Surrogate-model predictions

estimated r²SCAN+rVV10 predicts that cubic SrPd₂(100) on a face-centered cubic Pt(100) substrate has an ideal work of separation (W_sep) of 3.57 J m⁻². estimated r²SCAN+rVV10 predicts that Pu2C3-type Y₂C₃(100) on a NaCl-type ThP(100) substrate has an ideal work of separation (W_sep) of 1.43 J m⁻².